Properties predicted by machine learning (not first-principles results):

When C16H12N3O4Re in P-1, No. 2 is calculated with ML-r2SCAN+rVV10, the CBM effective mass is 8.3 m_0.

When C14H12N2NiO4 in P21/c, No. 14 is calculated with ML-r2SCAN+rVV10, the CBM effective mass is 6.2 m_0.

When Cs2GeAs2SeO6 in P63mc is calculated with ML-r2SCAN+rVV10, the CBM effective mass is 0.68 m_0.

When C11H19NO in P21 is calculated with ML-r2SCAN, the CBM effective mass is 5.2 m_0.

We ran ML-HSE06 with spin-orbit coupling where it matters on Sr7PtSn8O24 in P4/mmm, No. 123 and found that its CBM effective mass is 0.32 m_0.

When Sc2Se2Te in Immm is calculated with ML-r2SCAN, the CBM effective mass is 0.54 m_0.

We ran ML-r2SCAN+rVV10 on Fr2Rb3Sr5Br15 in C2, No. 5 and found that its CBM effective mass is 0.40 m_0.

We ran ML-r2SCAN+rVV10 on SnFe(WN)6·4H2O in Cmcm, No. 63 and found that its CBM effective mass is 1.65 m_0.